Q: What does ML-r2SCAN meta-GGA give for MoPtAl(010) surface in Cmcm?
A: The work function is 4.80 eV.

Task: estimate the ML-r²SCAN+rVV10 result for Fm-3m PbTe(100) on P-3m1 BaMg2P2(0001) (remark: this method failed a lab check).
Answer: work of separation 0.66 J m⁻²